Surrogate-model predictions for known or invented materials (not simulated directly)

| crystal | symmetry | case | method | remark | result |
|---|---|---|---|---|---|
| Al0.5In0.5P/germanium heterostructure, strained to AlP0.625Sb0.375 (001) | - | - | ML-HSE06 with spin–orbit coupling | this method failed a lab check | band offset VBM(In0.5Al0.5P) − VBM(Ge) -1.28 eV |
| orthorhombic gold sesquioxide | Fdd2 | vacancy on the oxygen sublattice (V_O) | ML-DD-RSH-CAM | further charges may be stable | (0/-) CTL above the VBM 2.04 eV |
| (001) triclinic Tl2Rh(H2P2O7)2·2H2O surface | P-1 | from the bulk band edges | ML-r2SCAN | - | ionization potential (IP) 5.51 eV |
| rhombohedral Pt5YSb | R-3 | neutral vacancy on the platinum sublattice (V_Pt), Pt-rich conditions | ML-r2SCAN | - | energy of formation 0.77 eV |
| BaBe12Zn | Fm-3c | - | ML-r2SCAN | - | formation energy from the elements 0.05 eV per atom |
| orthorhombic GaIn6Al7As8P6 | Pnna | indium diffusing interstitially, ion charge: 3, path: the easiest | ML-HSE06 on a learned potential's paths | - | migration barrier 0.81 eV |
| tetragonal BeSrO2 | I-42d | neutral vacancy on the oxygen sublattice (V_O), O-rich conditions | ML-r2SCAN | - | energy of formation 6.90 eV |
| tetragonal silicon(IV) sulfide | I-42d | nitrogen on the sulfur site (N_S) | ML-r²SCAN with HSE06 band edges | further charges may be stable | (0/-) CTL above the VBM 1.11 eV |
| tetragonal tribarium silicate | P4/ncc | - | ML-r²SCAN0 | - | ε∞ 3.18 |
| cobalt (0001)/wurtzite-structured zinc oxide (11−20) | - | - | ML-r²SCAN+rVV10 with HSE06 band edges | - | electron barrier height 0.07 eV |
| germanium difluoride (101) (P212121)/antimony telluride (0001) (R-3m) interface | - | - | ML-r²SCAN+rVV10 | this method failed a lab check | work of separation 0.22 J/m^2 |
| (20-1) monoclinic Si3BiTe6 surface | C2 | - | an ML model of the study of adsorption in HSE06 (starting from r²SCAN+rVV10's structures) | - | E_ads(S) from HSE06 0.34 eV |
| (10-1) monoclinic SnNiLi2O4 surface | P2/m | - | ML-r²SCAN+U | - | surface energy σ 0.95 J/m^2 |
| cubic ordered AlSb0.25As0.75 | P-43m | arsenic diffusing interstitially, path: the easiest | ML-HSE06 on a learned potential's paths | - | migration barrier 0.91 eV |
| niobium digermanide (0001) (P6222)/rubidium iodate (11-20) (R3m) contact | - | - | ML-r²SCAN+rVV10 with HSE06 band edges | this method failed a lab check | electron barrier height 1.13 eV |
| hafnium carbide (100) (Fm-3m)/CaZn2As2 (10-11) (P-3m1) contact | - | - | ML-r²SCAN+rVV10 with HSE06 band edges | this method failed a lab check | electron barrier height 1.16 eV |
| ZrRh3 on top of boron phosphide (110) | - | - | ML-r²SCAN with HSE06 band edges | this method failed a lab check | electron barrier height 1.35 eV |
| Al3Zn2Ir2 | I4/mmm | (110) surface | ML-PBEsol | - | electron work function 4.67 eV |
| KPrTe2 | R-3m | at 300 K | ML-r²SCAN+rVV10 | - | isotopically pure lattice thermal conductivity 2.99 W m⁻¹ K⁻¹ |
| monoclinic La2TlIO8 | C2/m | - | ML-HSE06 with spin-orbit coupling where it matters, over all directions | - | CBM effective mass 0.61 mₑ |
| triclinic Cr7Sc2Hf7O24 | P-1 | - | ML-r²SCAN+U | - | bulk modulus B 168 GPa |
| rhombohedral ZrCu3Te3I | R3m | temperature: 300 | ML-r²SCAN+rVV10 | - | average LTC at 300 K excluding isotope scattering, from r2SCAN Boltzmann transport calculations 2.02 W m⁻¹ K⁻¹ |
| orthorhombic NaYBaTe3 | Cmcm | - | ML-r²SCAN+rVV10 | - | CBM effective mass 0.48 mₑ |
| copper (001)/zirconia (110) (polar orthorhombic hafnia type) | - | - | ML-r²SCAN+rVV10 with HSE06 band edges | - | electron barrier height 2.14 eV |
| SrCaP2 | P-62m | interstitial H, in the growth that favours it most | ML-r²SCAN+rVV10 with HSE06 band edges | further charges may be stable | defect formation energy E^f for a mid-gap Fermi level 0.65 eV |
| cadmium selenide/aluminum antimonide heterostructure, strained to InP (001) | - | - | ML-HSE06 with spin–orbit coupling | this method failed a lab check | band offset VBM(CdSe) − VBM(AlSb) -1.30 eV |
| MgO/In0.25Al0.4375Ga0.3125As on In0.5Al0.5P(001) | - | - | ML-HSE06 with spin–orbit coupling | this method failed a lab check | band offset VBM(MgO) − VBM(In0.25Al0.4375Ga0.3125As) -1.71 eV |
| MgNb2C3 | Immm | (001) surface | ML-r2SCAN | - | electron work function 4.20 eV |
| GeAsSe (001) (Pnna)/indium arsenide (110) (F-43m) junction | - | - | ML-r²SCAN+rVV10 with HSE06 band edges | - | band offset VBM(GeAsSe) − VBM(InAs) -0.97 eV |
| Re2P on α-Ga2O3(0001) | - | - | ML-r2SCAN | - | interfacial energy γ 1.61 J/m^2 |
| β-barium fluorozirconate | - | fluorine interstitial (F_i), at the chemical potential limit most favorable to the defect | ML-r²SCAN with HSE06 band edges | further charges may be stable | defect formation energy E^f for a mid-gap Fermi level -0.40 eV |
| trigonal Mg3B14C6N8 | P-3 | - | ML-r2SCAN | - | hole effective mass mh* 0.80 mₑ |